Machine-learning estimates, not calculations

monoclinic Ga₂O₃, Mo_Ga–Sn_Ga by estimated HSE06 → binding energy (isolated defects minus complex) for Mo_Ga (q = +3) + Sn_Ga (q = +1) ⇌ (Mo_Ga-Sn_Ga) (q = +4) -1.07 eV
wurtzite GaN, I_N–Sn_Ga by ML-predicted HSE06 → binding energy (isolated defects minus complex) for E_F = E_v + E_g/2 -1.35 eV
4H-SiC in P6₃mc, No. 186, O_Si–Se_C by estimated HSE06 → binding energy (isolated defects minus complex) for neutral defects 3.59 eV
monoclinic HfO₂, Ti_Hf–Cuᵢ by ML-HSE06 → binding energy (isolated defects minus complex) for Ti_Hf (q = -1) + Cuᵢ (q = +1) ⇌ (Ti_Hf-Cuᵢ) (q = 0) 0.8 eV